Estimates, from a fitted model

For each compound: ML-estimated highest optical mode frequency [cm⁻¹]; ML-estimated thermal conductivity [W/mK]
PdHo7I12 is 190 0.61
W2CuO7 is 1000 3.4
Al0.04Ga0.96As is 330 18
CsOCP is 2000 1.5
ordered Li1.5Na0.5CrO4 is 950 2.7
Sr2Ba(YO3)2 is 620 1.5
NiBa2O3 is 600 1.9
Ba3O9TiZr2 is 710 4.1
Mn5La4Si4O22 is 980 3.3
ZnSm2O4 is 640 3.5
FeInSe3 is 260 1.9
Ag2W3S (space group P4132) is 390 2.8
Ag3TaO8 is 780 5.1
AgCo3Gd4Ge2O14 is 760 2.4
Al3Ba10Cl3O13 (space group Cc, #9) is 740 1.3
GaP0.9Sb0.1 is 380 23
Ru9Bi2Cs3 (space group P6_3/mmc, #194) is 340 6.0
CdTl4F6 is 350 0.61
NbH4F is 2300 5.0
NaCSO is 1700 1.9
RbGaN4H8 is 3300 2.0
Ga0.98Fe1.02O3 is 700 10
AuCoC2 is 1200 19
InEuO3 is 610 6.7